Surrogate-model predictions

Task: estimate the surrogate HSE06 result for a complex of a F_O substitution and a K_i interstitial in monoclinic ZrO2.
Answer: binding energy associated with F_O(0) + K_i(0) → F_O–K_i(0) 0.43 eV

Q: What does ML-estimated HSE06 give for an extra Cl atom between lattice sites adjacent to one H atom in an interstitial position in α-Al2O3?
A: The energy released by the reaction Cl_i(-1) + H_i(+1) → Cl_i–H_i(0) is 1.77 eV.

Q: What does ML-estimated HSE06 give for a complex of a vacant Be site and interstitial Ni in wurtzite BeO?
A: The binding energy at E_F = mid-gap is 2.93 eV.

Q: What does ML-predicted HSE06 give for a H_i interstitial beside substitutional Se on the O sublattice in bixbyite In2O3 in Ia-3?
A: The pair binding energy at total charge +5 is -1.04 eV.